Interstitial Cs in CsNdTe2 [P63/mmc] was studied in an ML model of the study of a defect (r²SCAN+rVV10, against HSE06's band edges) (remark: further charges may be stable), where its defect formation energy at mid-gap under the most favorable growth conditions equals 1.43 eV.
Fe on V's site in K3VO3S [P21/m] (in the growth that favours it most) was studied in ML-r²SCAN with HSE06 band edges (remark: further charges may be stable), where its defect formation energy E^f for a mid-gap Fermi level equals 1.08 eV.
K on Ba's site in BaGe(PO4)2 [C2/m] (in the growth that favours it most) was studied in ML-r²SCAN with HSE06 band edges (remark: further charges may be stable), where its defect formation energy E^f for a mid-gap Fermi level equals -0.70 eV.
The phosphorus self-interstitial (P_i) in orthorhombic Sr3Al2P4 [Pnnm] (in the growth that favours it most) was studied in ML-r²SCAN+rVV10 with HSE06 band edges (remark: further charges may be stable), where its defect formation energy E^f for a mid-gap Fermi level equals 1.46 eV.